ML estimates for known or invented materials

MgCl2·12H2O (P21/c) was studied in ML-r2SCAN+rVV10, where its predicted E<sub>gap</sub> equals 5.72 eV.